Compound & Space group & System & Theory & Remark & Result \\
\hline
MoZn2SiN4(11-1) surface & P1, No. 1 & from the bulk band edges & ML-HSE & - & E_vac − E_VBM 4.65 eV \\
GeSeS & P21/c & - & ML-r²SCAN & without LO-TO splitting & ω_max(Γ) 403 cm-1 \\
PtPd14V & P4/mmm, No. 123 & - & ML-r²SCAN & - & formation energy from the elements -0.09 eV atom⁻¹ \\
UPa3Rb4O12 & Im-3m, No. 229 & - & ML-r²SCAN & - & rigidity modulus 67 GPa \\
Mg5Au6Gd & Cmmm & - & ML-HSE & - & estimated band gap 0.00 eV \\
PtAgCuSc3Y3 & P63/mmc, No. 194 & - & ML-r²SCAN+rVV10 & - & formation energy from the elements -0.43 eV atom⁻¹ \\
Sn4PoSe3 & Pm & - & ML-r²SCAN+rVV10 & - & CBM effective mass 0.238 m_e \\
ScLiOSe & P4/nmm, No. 129 & - & ML-r²SCAN & - & mh* 0.59 m_e \\